{"formula": "P₃SeU₄", "sg": "Cmmm, no. 65", "xc": "ML-r2SCAN+rVV10", "bulk over shear modulus": 1.69}
{"formula": "Sc2Ag3P8Au3", "sg": "P-6m2", "xc": "ML-r2SCAN+rVV10", "bulk over shear modulus": 3.22}
{"formula": "LaNi₂O₂₀Sc₁₁", "sg": "Cm, no. 8", "xc": "ML-DFT-r2SCAN", "bulk over shear modulus": 2.31}
{"formula": "Mg6HoSc(BO3)6", "sg": "P-1", "xc": "ML-DFT-r2SCAN", "bulk over shear modulus": 2.02}